Estimated by a model fitted to DFT

## P-421c Pd4S(100) on Fd-3m CoCr2O4(111)
ML-predicted r2SCAN+rVV10 results
remark: this method failed a lab check: work of separation
work of separation W<sub>sep</sub>: 1.9 J m⁻²

## I-42m V3S(101) on R-3m NaRhO2(0001)
ML-predicted r2SCAN+rVV10 results
remark: this method failed a lab check: work of separation
work of separation W<sub>sep</sub>: 0.8 J m⁻²

## C49 ZrSi<sub>2</sub>(021) on top of tetragonal AlGaAs<sub>2</sub>(100) [zincblende (110)]
ML-predicted r2SCAN+rVV10 results
remark: this method failed a lab check: work of separation
work of separation W<sub>sep</sub>: 1.3 J m⁻²

## hexagonal Be(0001) on top of trigonal CaCd<sub>2</sub>As<sub>2</sub>(10-11)
ML-predicted r2SCAN+rVV10 results
remark: this method failed a lab check: work of separation
work of separation W<sub>sep</sub>: 0.9 J m⁻²

## tetragonal CuInSe<sub>2</sub>(101) on top of monoclinic Sc<sub>2</sub>Si<sub>2</sub>O<sub>7</sub>(010)
ML-predicted r2SCAN+rVV10 results
work of separation W<sub>sep</sub>: 0.6 J m⁻²

## hexagonal MnAs(10-10) on top of orthorhombic AlGaN<sub>2</sub>(100) [wurtzite (11-20)]
ML-predicted r2SCAN+rVV10 results
remark: this method failed a lab check: work of separation
work of separation W<sub>sep</sub>: 1.1 J m⁻²

## TiAl(101) bonded to C49-structured HfSi<sub>2</sub>(101)
ML-predicted r2SCAN+rVV10 results
remark: this method has passed no lab check, and failed one on pairs that react
work of separation W<sub>sep</sub>: 3.1 J m⁻²

## CrB-type TaB(111) on top of NaTl-type LiGa(110)
ML-predicted r2SCAN+rVV10 results
work of separation W<sub>sep</sub>: 2.5 J m⁻²

## Ag(001) on Mo5Si3(101) (W5Si3 structure)
ML-predicted r2SCAN+rVV10 results
remark: this method has passed no lab check, and failed one on pairs that react
work of separation W<sub>sep</sub>: 2.4 J m⁻²

## rhombohedral LaCuO<sub>3</sub>(11-20) on top of D022 NbGa<sub>3</sub>(112)
ML-predicted r2SCAN+rVV10 results
work of separation W<sub>sep</sub>: 2.7 J m⁻²

## cubic CoGa(110) on top of rock-salt NiO(100)
ML-predicted r2SCAN+rVV10 results
remark: this method failed a lab check: work of separation
work of separation W<sub>sep</sub>: 1.1 J m⁻²

## C2/m CuAl(10-1) on Fm-3m BaO(100)
ML-predicted r2SCAN+rVV10 results
remark: this method failed a lab check: work of separation
work of separation W<sub>sep</sub>: 1.8 J m⁻²

## TaN(10-11) (P-6m2) on top of monoclinic Ga<sub>4</sub>GeO<sub>8</sub>(001)
ML-predicted r2SCAN+rVV10 results
remark: this method failed a lab check: work of separation
work of separation W<sub>sep</sub>: 3.4 J m⁻²

## fcc Ni(111) on top of monoclinic Co<sub>2</sub>Al<sub>9</sub>(101)
ML-predicted r2SCAN+rVV10 results
work of separation W<sub>sep</sub>: 3.8 J m⁻²

## Pm-3m MgAu(111) on R-3m Y2C(0001)
ML-predicted r2SCAN+rVV10 results
work of separation W<sub>sep</sub>: 2.4 J m⁻²

## Pmmn Cu3Al(100) on R-3c IrF3(10-14)
ML-predicted r2SCAN+rVV10 results
remark: this method failed a lab check: work of separation
work of separation W<sub>sep</sub>: 2.9 J m⁻²